ML-r2SCAN+rVV10 with HSE06 band edges predicts that a tetragonal CdAs2(100)/rhombohedral RbDyS2(0001) junction (remark: 4f levels left out) has a valence offset (film less substrate) of 0.8 eV.